{"formula": "La1 Pd12 Si5 Zn1(201) surface", "sg": "No. 8", "xc": "ML-DFT-r2SCAN", "work function [eV]": 4.21}
{"formula": "Co3 N1 Th1(211) surface", "sg": "No. 221", "xc": "ML-DFT-r2SCAN", "work function [eV]": 3.54}
{"formula": "La2MoN3", "sg": "Immm", "case": "(110) surface", "xc": "ML-DFT-r2SCAN", "work function [eV]": 2.82}
{"formula": "Ag1 Al1 Au2 Sr1(100) surface", "sg": "No. 119", "xc": "ML-DFT-r2SCAN", "work function [eV]": 3.70}